Surrogate-model predictions

- I4/mmm NbPd3(001) on I-4 ZnGa2Se4(100): estimated r²SCAN+rVV10 (remark: this method failed a lab check: work of separation) work of separation 2.1 J m-2
- CoSi(110) [P2$_1$3]/CaSnO$_3$(100) [Pnma]: estimated r²SCAN+rVV10 (remark: this method failed a lab check: work of separation) work of separation 1.9 J m-2
- Fd-3m C(111) on Pnma LaYO3(001): estimated r²SCAN+rVV10 work of separation 1.7 J m-2
- Rh(111) [Fm$\bar{3}$m]/MgPdF$_6$(01$\bar{1}$2) [R$\bar{3}$]: estimated r²SCAN+rVV10 (remark: this method failed a lab check: work of separation) work of separation 2.2 J m-2
- R-3c AlF3(10-14) on I4/mcm SrS2(112): estimated r²SCAN+rVV10 work of separation 0.9 J m-2
- MoO$_2$(10$\bar{1}$) [P2$_1$/c]/Sc$_2$C(10$\bar{1}$0) [P$\bar{3}$m1]: estimated r²SCAN+rVV10 work of separation 2.5 J m-2
- Pm-3m ScPd3(110) on I4/mmm Pt2Si(112): estimated r²SCAN+rVV10 work of separation 3.8 J m-2
- Pt$_2$Si(112) [I4/mmm]/AlF$_3$(10$\bar{1}$4) [R$\bar{3}$c]: estimated r²SCAN+rVV10 (remark: this method failed a lab check: work of separation) work of separation 0.3 J m-2